Output of a DFT surrogate for materials that may not exist

Crystal & Symmetry & Case & Functional & Remark & Result \\
\hline
Cl15 Mn1 Na31 O8 S1 & P4mm, tetragonal & - & ML-PBE0 & - & predicted electronic band gap 3.85 eV \\
amorphous Bi64Ca36 oxide & - & - & ML-r²SCAN+rVV10 & a learned potential made the glass & E 44.2 GPa \\
Ga1 Mg2 O4 & C2/c, monoclinic & (010)-oriented surface & ML-r²SCAN+U+rVV10 & - & surface energy per unit area 1.44 J/m² \\
P1 Y1 & Fm-3m, cubic & - & ML-r2SCAN & - & modulus of rigidity (G) 65 GPa \\